Machine-learning estimates, not calculations

4H-SiC, F_Si substitutional defect and Mg substituting for Si on neighbouring sites | ML-predicted HSE06 | binding energy (positive if they attract) (Fermi level at the conduction band's bottom) 0.42 eV